Estimated by a model fitted to DFT

Fm-3m ThGe(100) on R-3m NaTlO2(10-14) was studied in ML-r2SCAN+rVV10 (remark: this method failed a lab check: work of separation), where its separation work equals 2.25 J/m².
P-6m2 MoC(11-20) on Pm-3m TmAu(111) was studied in ML-r2SCAN+rVV10, where its separation work equals 3.15 J/m².
P63/m Nb3Te4(10-10) on F-43m ScNiSb(110) was studied in ML-r2SCAN+rVV10 (remark: this method failed a lab check: work of separation), where its separation work equals 1.28 J/m².
Within ML-r2SCAN+rVV10, P42/mnm RuO2(110) on Pm-3m MgAu(110) is found to have a separation work of 2.44 J/m².
Within ML-r2SCAN+rVV10, P-6m2 LiPd(10-10) on Pnma SrRuO3(010) is found to have a separation work of 3.11 J/m².
Pnma Pt2Ge3(100) on P4/mbm Nb3Si2(110) was studied in ML-r2SCAN+rVV10, where its separation work equals 3.95 J/m².
Within ML-r2SCAN+rVV10, Pm-3m CoGa(110) on R-3m KNdS2(0001) (remark: this method failed a lab check: work of separation) is found to have a separation work of 0.41 J/m².
R-3m PtTe(0001) on R-3 CaSnF6(01-12) was studied in ML-r2SCAN+rVV10 (remark: this method failed a lab check: work of separation), where its separation work equals 0.16 J/m².
Within ML-r2SCAN+rVV10, Cmcm CaAg(010) on Pm-3m Fe4N(111) is found to have a separation work of 2.2 J/m².
Within ML-r2SCAN+rVV10, P4mm BaTiO3(110) on Pnma YScO3(100) is found to have a separation work of 2.69 J/m².
Pnma Ni2Ge(100) on Ibam Ba2ZnSb2(011) was studied in ML-r2SCAN+rVV10 (remark: this method failed a lab check: work of separation), where its separation work equals 1.57 J/m².
Within ML-r2SCAN+rVV10, P4/mmm MnIr(112) on Ia-3 Dy2O3(110) (remark: this method failed a lab check: work of separation) is found to have a separation work of 2.4 J/m².